Neural-network predictions for materials that may not exist (not first-principles results).

We ran ML-HSE06 on Zn5Te4S (space group P3m1, No. 156) and found that its predicted band gap is 1.20 eV.
When Cs5GaSb2P (space group Pnma) (temperature: 300) is calculated with ML-r²SCAN+rVV10, the lattice contribution to the thermal conductivity at room temperature (directional average, single isotope per element, r2SCAN + BTE) is 0.289 W/mK.
When W17MnSe36 (space group Amm2, No. 38) is calculated with ML-r²SCAN+rVV10, the predicted band gap is 0.00 eV.
When R-3c RhF3(10-14)/F-43m GaAs(110) is calculated with ML-r²SCAN+rVV10 (remark: this method failed a lab check), the work per unit area to separate the interface into two free surfaces is 2.22 J/m2.
We ran ML-HSE06 on Ag3ZnBa2P3O12 (space group P-1, No. 2) and found that its predicted band gap is 3.78 eV.
We ran ML-r²SCAN+rVV10 on double-layer MgGa2Se4 (remark: this method failed a lab check) and found that its energy per unit area required to separate the layers is 0.246 J/m2.
When F-43m Li2AgSb(110) on P63/mmc MoS2(0001) is calculated with ML-r²SCAN+rVV10 with HSE06 band edges, the valence band lineup (Li2AgSb measured from MoS2) is 1.53 eV.
When AgMg(110) on Al2SiO5(001) (andalusite structure) is calculated with ML-r²SCAN+rVV10 (remark: this method failed a lab check), the reversible work per unit area to separate the interface into two free surfaces is 1.21 J/m2.